Estimates for ideal, clean interfaces

estimated r2SCAN+rVV10 predicts that Fd-3m LaMg2(100) on Pm-3m RbCaF3(110) (remark: this method failed a lab check: work of separation) has a work per unit area to separate the interface into two free surfaces of 0.78 J m-2.
estimated r2SCAN+rVV10 predicts that the hexagonal Y5Ge3(10-10)/fcc Al(111) interface has a work per unit area to separate the interface into two free surfaces of 2.23 J m-2.
estimated r2SCAN+rVV10 predicts that the cubic La(110)/TiSi2(010) (Cmcm) interface has a work per unit area to separate the interface into two free surfaces of 2.97 J m-2.
estimated r2SCAN+rVV10 gives the hexagonal Ti2InN(0001)/CsCl-type YbPd(111) interface a work per unit area to separate the interface into two free surfaces of 3.51 J m-2.
estimated r2SCAN+rVV10 gives P4/nmm Ta2Se(001) on Fm-3m Pt(110) a work per unit area to separate the interface into two free surfaces of 1.67 J m-2.
estimated r2SCAN+rVV10 predicts that the rhombohedral NaErS2(10-11)/cubic Mg2Ge(111) interface has a work per unit area to separate the interface into two free surfaces of 0.75 J m-2.
estimated r2SCAN+rVV10 gives the WC-type MoP(10-11)/cubic NaCl(100) interface (remark: this method failed a lab check: work of separation) a work per unit area to separate the interface into two free surfaces of 0.44 J m-2.
estimated r2SCAN+rVV10 predicts that the orthorhombic PtGe(001)/CsCl-type NdHg(110) interface has a work per unit area to separate the interface into two free surfaces of 2.36 J m-2.
estimated r2SCAN+rVV10 gives the orthorhombic Rh2O3(001)/tetragonal AlInAs2(100) [zincblende (110)] interface a work per unit area to separate the interface into two free surfaces of 2.23 J m-2.
estimated r2SCAN+rVV10 predicts that the tetragonal HfSiS(001)/cubic MgS(100) interface (remark: this method failed a lab check: work of separation) has a work per unit area to separate the interface into two free surfaces of 1.1 J m-2.
estimated r2SCAN+rVV10 gives P63/mcm Y5Si3(0001) on P-3m1 CaCd2P2(0001) (remark: this method failed a lab check: work of separation) a work per unit area to separate the interface into two free surfaces of 2 J m-2.
estimated r2SCAN+rVV10 gives the fluorite-type PtIn2(111)/orthorhombic PtO2(100) interface (remark: this method failed a lab check: work of separation) a work per unit area to separate the interface into two free surfaces of 2.36 J m-2.
estimated r2SCAN+rVV10 gives the cubic LaRu2(100)/rock-salt ThSe(100) interface a work per unit area to separate the interface into two free surfaces of 2.23 J m-2.
estimated r2SCAN+rVV10 gives P6/mmm NbB2(0001) on P-3m1 CaCd2Sb2(0001) (remark: this method failed a lab check: work of separation) a work per unit area to separate the interface into two free surfaces of 2.53 J m-2.
estimated r2SCAN+rVV10 gives the cubic CoSi2(111)/hexagonal AuSn(10-10) interface a work per unit area to separate the interface into two free surfaces of 1.59 J m-2.
estimated r2SCAN+rVV10 predicts that the orthorhombic Ir3Si4(100)/cubic CaSe(100) interface (remark: this method failed a lab check: work of separation) has a work per unit area to separate the interface into two free surfaces of 0.79 J m-2.
estimated r2SCAN+rVV10 gives P-6m2 TaN(10-10) on C2/m AlNbO4(110) (remark: this method failed a lab check: work of separation) a work per unit area to separate the interface into two free surfaces of 0.76 J m-2.
estimated r2SCAN+rVV10 predicts that Cmcm VB(111) on C2/m As2Te3(100) (remark: this method failed a lab check: work of separation) has a work per unit area to separate the interface into two free surfaces of 1.21 J m-2.
estimated r2SCAN+rVV10 predicts that the hcp Tl(0001)/cubic Nb3Ge(111) interface has a work per unit area to separate the interface into two free surfaces of 2.02 J m-2.
estimated r2SCAN+rVV10 gives P42/mnm V8N(100) on Fm-3m Ag(110) a work per unit area to separate the interface into two free surfaces of 2.92 J m-2.
estimated r2SCAN+rVV10 gives Pm-3m NbRh3(100) on Cmcm ScSi(001) a work per unit area to separate the interface into two free surfaces of 4.36 J m-2.
estimated r2SCAN+rVV10 predicts that the tetragonal BaSe3(101)/tetragonal Sr4As2O(101) interface has a work per unit area to separate the interface into two free surfaces of 0.99 J m-2.
estimated r2SCAN+rVV10 gives the tetragonal YSi2(001)/cubic ZnS(100) interface (remark: this method failed a lab check: work of separation) a work per unit area to separate the interface into two free surfaces of 1.58 J m-2.
estimated r2SCAN+rVV10 predicts that the tetragonal CuGaSe2(101)/tetragonal Ca4As2O(103) interface has a work per unit area to separate the interface into two free surfaces of 1.18 J m-2.